crystal, symmetry, case, functional, remark, result
PdCF6, P-31c, -, ML-r2SCAN, -, bulk modulus B_0 24.0 GPa
Cs3In3Re6S8I8, P1, -, ML-HSE06, -, estimated bandgap energy 2.53 eV
TaV4Ru5, No. 123, "Ru_i migration, path: the easiest", ML-r²SCAN on a learned potential's paths, -, E_mig 0.44 eV
DyNiAl2, No. 63, (111) surface plane, an ML model of the study of adsorption in HSE06 (starting from r²SCAN's structures), -, CO adsorption energy (HSE06) -1.87 eV
Ca2ZrGa2PbO8, No. 40, -, ML-r2SCAN, without LO-TO splitting, ω_max(Γ) 773 cm-1
Ti5P2Te4 in bilayer form, -, -, ML-r²SCAN+rVV10, this method failed a lab check, separation energy per unit area 0.379 J/m^2
"PbTiO3/LaAl0.5Sc0.5O3, pseudomorphic on SrTiO3(001)", -, -, an ML model of a dielectric-dependent hybrid+SOC, this method failed a lab check, valence band step from the second layer to the first layer 1.24 eV
InTbN2, Pna21, (120) surface, ML-r2SCAN, -, specific surface energy 1.41 J/m^2
"melt-quenched amorphous Sb-Se-Ga-Te (25 at.% Se, 18 at.% Ga and 14 at.% Te, balance Sb)", -, -, ML-r²SCAN+rVV10, a learned potential made the glass, volumetric mass density 5.57 g cm⁻³
Ca5Au2/BAs (001) metal-semiconductor junction, -, -, ML-r²SCAN with HSE06 band edges, this method failed a lab check, n-type Schottky barrier height 1.11 eV
SrNi(SeO4)2, No. 148, -, ML-r²SCAN+U, -, electron effective mass 0.51 m0
In4SbP3, No. 215, "Nd substituting for In, in the growth that favours it most", ML-r²SCAN+rVV10 with HSE06 band edges, further charges may be stable, ΔH_f (E_F = E_VBM + E_g/2) 1.94 eV
CaY2HfTe3Se3, P-1, temperature: 300, ML-r2SCAN, -, "directionally averaged lattice thermal conductivity κ_l at 300 K for a monoisotopic composition (Peierls–Boltzmann equation, r2SCAN) 2.60 W m-1 K-1"
Tl6FeH2PbCl16, P-1, -, ML-HSE06, -, estimated bandgap energy 1.73 eV
Cs2NaV2AsO9, No. 2, -, ML-r2SCAN, -, estimated bandgap energy 3.60 eV
"a-In-Ga (33 at.% Ga, balance In)", -, -, ML-r²SCAN+rVV10, a learned potential made the glass, formation energy E_f 0.04 eV atom⁻¹
"YSc0.25In0.75O3/PbTiO3, pseudomorphic on Ba0.5Sr0.5Zr0.25Ge0.75O3(001)", -, -, an ML model of a dielectric-dependent hybrid+SOC, this method failed a lab check, conduction band step from the first layer to the second layer -2.06 eV
"melt-quenched amorphous Se-P-S (37 at.% P and 16 at.% S, balance Se)", -, -, ML-r²SCAN+rVV10, a learned potential made the glass, volumetric mass density 3.33 g cm⁻³
SbHf on top of a-HfO2, -, -, ML-r2SCAN, a learned potential made the glass, rigid work of separation 1.68 J/m^2
CuAl (001) on a Ta2O5 (100) substrate, -, -, ML-r²SCAN+rVV10 with HSE06 band edges, this method failed a lab check, n-type Schottky barrier height 0.28 eV
Cd (0001) on a SnF4 (001) substrate, -, -, ML-r²SCAN+rVV10 with HSE06 band edges, this method failed a lab check, n-type Schottky barrier height 0.00 eV
K6TcF12, R-3, -, ML-r2SCAN, -, elastic shear modulus 11.3 GPa
HfZrO4, No. 4, "H interstitial defect, in the growth that favours it most", ML-r²SCAN with HSE06 band edges, further charges may be stable, ΔH_f (E_F = E_VBM + E_g/2) 1.01 eV
orthorhombic MgSnN2, -, -, ML-r2SCAN, without LO-TO splitting, ω_max(Γ) 673 cm-1
melt-quenched amorphous silicon aluminum magnesium oxide (Si0.78Al0.17Mg0.05O1.865), -, -, ML-HSE06, a learned potential made the glass, estimated electronic gap counting tail states 5.99 eV
SrCu18Rh9, No. 166, "Cu_Rh–Rh_Cu double antisite, charge: 0", ML-r2SCAN, -, energy cost of swapping two nearby atoms -0.18 eV
GaTe in bilayer form, -, -, ML-r²SCAN+rVV10, this method failed a lab check, separation energy per unit area 0.232 J/m^2
"Mo3Ge (110)/Hg2GeSe4 (001) interface, coincidence cell 2", -, -, ML-r²SCAN+rVV10, this method failed a lab check, work of separation per unit area 3.04 J/m^2
Na2SeO4, P21, -, ML-HSE06, -, high-frequency dielectric constant ε_∞ 2.29
Th2CAs, No. 227, -, ML-r²SCAN+rVV10, -, elastic shear modulus 70 GPa
NiAl(110) on MgWO4(010) (wolframite structure), -, -, ML-r²SCAN+rVV10 with HSE06 band edges, -, n-type Schottky barrier height 0.63 eV
ScZr on top of a-SiO2, -, -, ML-r2SCAN, a learned potential made the glass; this method failed a lab check, EWF 3.42 eV